Machine-learning estimates for materials that may not exist (not simulated directly).

At the ML-r2SCAN level, Sn2Nb2O7 (P21) shows a distance to the next conduction band of 0.07 eV. According to ML-r2SCAN, AlTl6ZnIn2S13 (Cm) has an elastic constant (C33) of 60 GPa. At the ML-HSE06 level, ordered La2GaTe2.5S2.5Au (Pc) shows an estimated least direct gap of 1.40 eV. At the ML-r2SCAN+rVV10 level, AuGeTe3 (C2/m) shows an elastic constant (C66) of 10.7 GPa.